The following values are all machine-learning estimates of the named functional's results, rather than calculations or measurements. Some random noise has been added.

Q: What is the ML-estimated DFT-HSE06 binding energy E$_{b}$ (neutral pair from neutral constituents, energy cost of separating the pair) for Pd incorporated on the In sublattice paired with an interstitial Au atom in zinc-blende InP? A: about 0.7 eV.
Within the ML-estimated DFT-HSE06 approximation, the binding energy of the added interstitial for the Nb interstitial held at a complex of one vacancy and three P on adjoining lattice sites in silicon-I (remark: all defects neutral) takes the value 2.5 eV.
The value we adopt for the ML-estimated DFT-HSE06 association energy for neutral pair from neutral constituents (positive if bound) of a chlorine–molybdenum defect pair (Cl_i–Mo_i) in cubic copper oxide Cu2O (Pn-3m) is 2.3 eV.
The table lists the ML-estimated DFT-r2SCAN interfacial dopant segregation energy for C occupying one Ge site where OsB2 (relaxed from COD 1510804) meets Ge (100) (remark: an idealized interface) as 0.02 eV.
Density functional theory with ML-estimated DFT-r2SCAN puts the relaxed work of separation (impurity left on the energetically preferred surface) for Sn (100) on ZrN (110) with H at a dose of 1.0e15 cm^-2 between them (remark: not checked against measurements) at 0.5 J/m^2.
For reference, the ML-estimated DFT-r2SCAN dopant segregation energy (positive if the dopant prefers the semiconductor interior to every interface site) for Zr0.7La0.3O1.85 on Si (100) with one S atom in an interstitial position at the interface (remark: an idealized interface; a learned potential made the glass) is -1.6 eV.
The binding energy (positive if they attract) (between neutral defects) obtained with ML-estimated DFT-HSE06 for a vacancy of O next to As on Al's site in theta-Al2O3 (C2/m) is 3.3 eV.
Checked the ML-estimated DFT-r2SCAN minimum segregation energy (interface minus semiconductor interior, at the most favourable site) for substitutional N at the junction of HfSn and Si (100) (remark: an idealized interface) and got about -2.8 eV.
At the ML-estimated DFT-r2SCAN level, the dopant segregation energy for one Ga atom in place of a host Si atom at an interface site in the Hf5Ga3/SiGe (100) stack (remark: an idealized interface) is about -0.6 eV.
ML-estimated r²SCAN+rVV10 | Au (111) on YVO4 (100) with 2.2e14 O atoms per square centimetre between them (remark: this method failed a lab check: a work of adhesion's change between two substrates) | interfacial work of separation | 0.7 J/m^2
Q: What is the ML-estimated DFT-HSE06 binding energy (neutral defects, energy cost of separating the pair) for C_In–Cr_In in bixbyite indium sesquioxide (#206)? A: about 0.2 eV.
If ML-estimated DFT-HSE06 is used for a nearest-neighbor N_{i}–Hf_{i} pair in monoclinic HfO2, the resulting pairing energy (positive means attraction) for neutral defects is 4.5 eV.
Here the interfacial segregation energy for interstitial Zn at the junction of PdCoO2 and Si (111) (remark: an idealized interface) is given by ML-estimated DFT-r2SCAN as -2.1 eV.
In the case of Ni at an interstitial site sitting between the Rh2Ge film and the SiGe (100) surface (remark: an idealized interface), the bulk-to-interface segregation energy from ML-estimated DFT-r2SCAN is -1.8 eV.
